Estimated by a model fitted to DFT

Q: What does ML-predicted r²SCAN give for diffusion of Si-site Cr via Si vacancies in fluorite-type cobalt disilicide?
A: The migration barrier is 1.81 eV.

Q: What does surrogate HSE give for As on Zn's site next to Ge on Zn's site in wurtzite ZnO in P63mc?
A: The binding energy (positive if they attract) (between neutral defects) is 0.27 eV.

Q: What does ML-HSE give for the F–Sb complex (F_C–Sb_Si) in 4H-silicon carbide?
A: The binding energy (positive if they attract) (between neutral defects) is 2.47 eV.

Q: What does ML-HSE give for interstitial Ag diffusion in bixbyite scandia (q = 0)?
A: The migration barrier is 1.11 eV.

Q: What does ML-predicted HSE give for Be on B's site next to Ti on B's site in h-BN in P63/mmc (remark: shallow levels aren't counted)?
A: The transition level above valence band (0/-1) is 3.96 eV.

Q: What does ML-estimated r²SCAN give for interstitial Cu diffusion in diamond-cubic germanium (q = +2)?
A: The migration barrier is 0.18 eV.

Task: estimate the ML-estimated HSE result for the Cl–Ga complex (Cl_O–Ga_O) in corundum (aluminum oxide) (remark: shallow levels aren't counted).
Answer: transition level above valence band (+2/+1) 3.23 eV

Q: What does ML-estimated HSE give for S on Te's site next to interstitial Cu in ZnTe in F-43m?
A: The binding energy (positive if they attract) (S_Te(0) + Cu_i(-1) → S_Te–Cu_i(-1)) is 0.34 eV.

Q: What does estimated HSE give for the K–Mn complex (K_Ga–Mn_Ga) in CuAu-I ordered GaInAs₂ (ordered alloy)?
A: The binding energy (positive if they attract) (K_Ga(0) + Mn_Ga(0) → K_Ga–Mn_Ga(0)) is 0.26 eV.

Q: What does ML-HSE give for the Na–vacancy complex (Na_Zr–V_Zr) in baddeleyite (zirconium dioxide) (remark: shallow levels aren't counted)?
A: The transition level above valence band (-3/-5) is 2.41 eV.

Task: estimate the estimated HSE result for Ge on Si's site next to Y on Si's site in β-Si3N4 in P63/m.
Answer: binding energy (positive if they attract) (Ge_Si(0) + Y_Si(-1) → Ge_Si–Y_Si(-1)) -0.05 eV

Task: estimate the ML-HSE result for the Hf–S complex (Hf_Si–S_O) in quartz (silicon dioxide) in P3₂21.
Answer: binding energy (positive if they attract) (Hf_Si(0) + S_O(+1) → Hf_Si–S_O(+1)) 0.68 eV

Task: estimate the ML-HSE result for the Mn–C complex (Mn_Ga–Cᵢ) in hexagonal gallium(III) nitride.
Answer: binding energy (positive if they attract) (Mn_Ga(-1) + C_i(0) → Mn_Ga–C_i(-1)) 0.96 eV

Task: estimate the estimated HSE result for the Fe–S complex (Fe_In–S_P) in zinc-blende indium(III) phosphide in F4̄3m.
Answer: binding energy (positive if they attract) (Fe_In(-1) + S_P(+1) → Fe_In–S_P(0)) 0.6 eV

Task: estimate the estimated r²SCAN result for interstitial Ca diffusion in rutile germania (q = +2).
Answer: migration barrier 0.39 eV

Task: estimate the estimated HSE result for interstitial Fe diffusion in polar orthorhombic hafnia (q = +2).
Answer: migration barrier 2.77 eV